Properties predicted by machine learning (not simulated directly):

Calculations on GaRb3P2 (space group C2/c) with ML-HSE06 hybrid DFT yield a high-frequency dielectric constant of 5.16.
Calculations on BiK5O6 (space group C2/m) with ML-r2SCAN meta-GGA yield a hole mass of 12.0 m0.
Calculations on Sn3Al8Te6 (space group F-43m) (at 300 kelvin) with ML-r2SCAN+rVV10 yield an isotopically pure lattice thermal conductivity of 10.7 W/(m·K).
With ML-r2SCAN+rVV10, we obtain for a (110)-oriented BaSe surface (space group Fm-3m) (from the bulk band edges) an E_vac − E_VBM of 4.62 eV.